ML estimates:

| crystal | space group | system | theory | remark | result |
|---|---|---|---|---|---|
| CoSi4SbAs7 | C2/c | Ni on Co's site | ML-r2SCAN with HSE06 band edges | further charges may be stable | donor level (+/0) above Ev 0.27 eV |
| Pt3Pb–diamond (110) interface | - | - | ML-r2SCAN | - | interfacial energy 4.03 J/m² |
| orthorhombic ordered MgTe0.75S0.25 | Pmm2 | point defect V_S×, S-rich chemical potentials | ML-r2SCAN | - | formation energy 4.61 eV |
| tetragonal Sr8As5At | I-4 | - | ML-r2SCAN+rVV10 | - | estimated electronic band gap 1.70 eV |
| Pt2Ge3 (001)/CdCl2 (0001) interface | - | - | ML-r2SCAN+rVV10 | this method failed a lab check | work of separation 0.26 J/m² |
| Cd (0001) bonded to NaTaO3 (010) (orthorhombic perovskite structure) | - | - | ML-r2SCAN+rVV10 with HSE06 band edges | - | Schottky barrier Φn 0.46 eV |
| junction between β-Al0.25In0.5Ga1.25O3 and β-Al1.5In0.25Ga0.25O3, pseudomorphic on β-Ga2O3(−201) | - | - | an ML model of a dielectric-dependent hybrid+SOC | this method failed a lab check | valence band step from the second layer to the first layer 0.58 eV |
| monoclinic SrTaF7 | P2_1/m | point defect O_F | ML-r2SCAN with HSE06 band edges | further charges may be stable | acceptor level (0/−) above Ev 3.73 eV |
| CH2ClF | P21 | - | ML-r2SCAN+rVV10 | - | bulk modulus B 9.5 GPa |
| a-AlInO3 on 4H-SiC | - | - | ML-r2SCAN with hybrid band edges | a learned potential made the glass; this method failed a lab check | conduction band step from the semiconductor to the insulator -1.37 eV |
| monoclinic Co2VSe3 | P2_1/m | - | ML-r2SCAN | - | bulk modulus B 24.3 GPa |
| amorphous SiO2–HfO2 dielectric stack incorporating a layer of V–Dy–O with cation fractions of 50% V and 50% Dy | - | - | ML-r2SCAN | a learned potential made the glass; this method failed a lab check; the HfO2 is largely crystalline | gate threshold voltage shift -0.221 V |
| rhombohedral Sc3TiCoO3 | R-3m | - | ML-HSE06 | - | estimated electronic band gap 0.00 eV |
| tetragonal Ca6Y4Cu30As25 | I4/mmm | (107) facet | ML-PBEsol | - | work function 4.35 eV |
| ErGa3–4H-SiC (0001) interface | - | - | ML-r2SCAN with HSE06 band edges | this method failed a lab check; 4f levels left out | Schottky barrier Φn 1.26 eV |
| monoclinic Mg2Zn2GeCO8 | P2/c | - | ML-HSE06 | - | ion-clamped dielectric constant 3.17 |